Estimated by a model fitted to DFT

P213 PdGa(110) on Pm-3m ScPd3(110) by estimated r2SCAN+rVV10 -> ideal work of separation (W_sep) 3.77 J m-2
P4/nmm TaMoN(001) on I-42m Cu2CdGeTe4(001) by estimated r2SCAN+rVV10 (remark: this method failed a lab check: work of separation) -> ideal work of separation (W_sep) 1.13 J m-2
R-3m RbLuS2(10-14) on Pm-3m SrZrO3(110) by estimated r2SCAN+rVV10 -> ideal work of separation (W_sep) 0.83 J m-2
rhombohedral trifluoride-structured AlF3(10−10)–Co(0001) interface by estimated r2SCAN+rVV10 (remark: this method failed a lab check: a work of adhesion's change between two substrates) -> separation work 0.72 J m-2
Fm-3m Pt(111) on Fm-3m Pd(110) by estimated r2SCAN+rVV10 -> ideal work of separation (W_sep) 3.41 J m-2
C(0001) (graphite type)–In(101) interface by estimated r2SCAN+rVV10 (remark: this method failed its lab check) -> separation work 0.25 J m-2
I4/mcm Co2B(211) on I4/mcm TiSb2(110) by estimated r2SCAN+rVV10 -> ideal work of separation (W_sep) 2.8 J m-2
Pm-3m RuAl(100) on Pmmn Cu3Ge(100) by estimated r2SCAN+rVV10 -> ideal work of separation (W_sep) 3.96 J m-2
P-3m1 Ni2In3(01-11) on P42/mnm MgSb2O6(100) by estimated r2SCAN+rVV10 (remark: this method failed a lab check: work of separation) -> ideal work of separation (W_sep) 1.27 J m-2
Fd-3m CoCr2O4(100) on Pnma SrHfO3(010) by estimated r2SCAN+rVV10 -> ideal work of separation (W_sep) 2.21 J m-2
P4/mmm SrNb4O6(001) on P63/mmc Ru(0001) by estimated r2SCAN+rVV10 -> ideal work of separation (W_sep) 1.79 J m-2
P-6m2 NbN(10-10) on P-3m1 La2O2S(0001) by estimated r2SCAN+rVV10 (remark: this method failed a lab check: work of separation) -> ideal work of separation (W_sep) 0.83 J m-2